Predictions of a model fitted to DFT for known or invented materials (not simulated directly):

Q: What does an ML model of a dielectric-dependent hybrid + SOC give for YLuO3/KTa0.5Nb0.5O3 on Sr0.5Pb0.5Hf0.5Ti0.5O3(001) (remark: this method failed a lab check)?
A: The VBO (YLuO3 relative to KTa0.5Nb0.5O3) is 0.3 eV.

Q: What does an ML model of a dielectric-dependent hybrid + SOC give for the interface of PbHfO3 with Y0.5Bi0.5ScO3, strained to PbHfO3 (001) (remark: this method failed a lab check)?
A: The VBO (PbHfO3 relative to Y0.5Bi0.5ScO3) is 0.1 eV.

Q: What does an ML model of a dielectric-dependent hybrid + SOC give for the interface of LaSc0.5In0.5O3 with PbTiO3, strained to PbTiO3 (001) (remark: this method failed a lab check)?
A: The VBO (LaSc0.5In0.5O3 relative to PbTiO3) is -1.1 eV.

Q: What does an ML model of a dielectric-dependent hybrid + SOC give for the interface of β-(In0.25Ga0.75)2O3 with β-(In0.125Ga0.875)2O3, strained to β-Al0.75Ga1.25O3 (001) (remark: this method failed a lab check)?
A: The VBO (β-In0.5Ga1.5O3 relative to β-In0.25Ga1.75O3) is 0.1 eV.

Q: What does an ML model of a dielectric-dependent hybrid + SOC give for the interface of PbTiO3 with PbSnO3, strained to PbSnO3 (001) (remark: this method failed a lab check)?
A: The VBO (PbTiO3 relative to PbSnO3) is 0.5 eV.

Task: estimate the ML model of a dielectric-dependent hybrid + SOC result for the interface of NaNbO3 with LaAl0.5Ga0.5O3, strained to LaAl0.75In0.25O3 (001) (remark: this method failed a lab check).
Answer: VBO (NaNbO3 relative to LaAl0.5Ga0.5O3) -0.1 eV

Task: estimate the ML model of a dielectric-dependent hybrid + SOC result for the interface of NaTa0.25Sb0.75O3 with SrHf0.25Sn0.75O3, strained to Ba0.5Pb0.5TiO3 (001) (remark: this method failed a lab check).
Answer: VBO (NaTa0.25Sb0.75O3 relative to SrHf0.25Sn0.75O3) 0.0 eV

Task: estimate the ML model of a dielectric-dependent hybrid + SOC result for the interface of β-Al0.5In0.5GaO3 with β-Al1.5In0.25Ga0.25O3, strained to β-AlIn0.25Ga0.75O3 (−201) (remark: this method failed a lab check).
Answer: VBO (β-Al0.5In0.5GaO3 relative to β-Al1.5In0.25Ga0.25O3) 0.6 eV

Task: estimate the ML model of a dielectric-dependent hybrid + SOC result for the interface of Y0.5Bi0.5ScO3 with NaNbO3, strained to CaHf0.5Sn0.5O3 (001) (remark: this method failed a lab check).
Answer: VBO (Y0.5Bi0.5ScO3 relative to NaNbO3) 0.8 eV

Q: What does an ML model of a dielectric-dependent hybrid + SOC give for the interface of LaGa0.25Sc0.75O3 with NaSbO3, strained to Ba0.5Sr0.5HfO3 (001) (remark: this method failed a lab check)?
A: The VBO (LaGa0.25Sc0.75O3 relative to NaSbO3) is 0.3 eV.

Task: estimate the ML model of a dielectric-dependent hybrid + SOC result for the interface of KTa0.25Sb0.75O3 with Ba0.5Sr0.5TiO3, strained to Sr0.5Pb0.5Zr0.75Ti0.25O3 (001) (remark: this method failed a lab check).
Answer: VBO (KTa0.25Sb0.75O3 relative to Ba0.5Sr0.5TiO3) -0.7 eV

Q: What does an ML model of a dielectric-dependent hybrid + SOC give for the interface of AgTa0.25Nb0.75O3 with LaScO3, strained to PbSn0.5Ti0.5O3 (001) (remark: this method failed a lab check)?
A: The VBO (AgTa0.25Nb0.75O3 relative to LaScO3) is 0.8 eV.

Task: estimate the ML model of a dielectric-dependent hybrid + SOC result for the interface of β-Al0.5In0.25Ga1.25O3 with β-(Al0.75In0.25)2O3, strained to β-Al0.5Ga1.5O3 (−201) (remark: this method failed a lab check).
Answer: VBO (β-Al0.5In0.25Ga1.25O3 relative to β-Al1.5In0.5O3) 0.2 eV

Task: estimate the ML model of a dielectric-dependent hybrid + SOC result for β-Al1.5In0.5O3/β-Al0.5In0.25Ga1.25O3 on β-Al0.75Ga1.25O3(010) (remark: this method failed a lab check).
Answer: VBO (β-Al1.5In0.5O3 relative to β-Al0.5In0.25Ga1.25O3) -0.3 eV

Q: What does an ML model of a dielectric-dependent hybrid + SOC give for the interface of KNbO3 with NaTaO3, strained to SrZrO3 (001) (remark: this method failed a lab check)?
A: The VBO (KNbO3 relative to NaTaO3) is 0.3 eV.

Task: estimate the ML model of a dielectric-dependent hybrid + SOC result for the interface of β-(Al0.375Ga0.625)2O3 with β-Al1.25In0.25Ga0.5O3, strained to β-Al0.5Ga1.5O3 (010) (remark: this method failed a lab check).
Answer: VBO (β-Al0.75Ga1.25O3 relative to β-Al1.25In0.25Ga0.5O3) 0.2 eV